Estimates for ideal, clean interfaces

ML-predicted r2SCAN+rVV10 run on P-62m Pd2Si(11-21) on Pnma ZrGe(010) finished: interface separation energy = 2.57 J/m²
ML-predicted r2SCAN+rVV10 run on Pd(100) (Fm-3m)/Bi2TeO6(010) (Cmce) interface (remark: this method failed a lab check: work of separation) finished: interface separation energy = 1.55 J/m²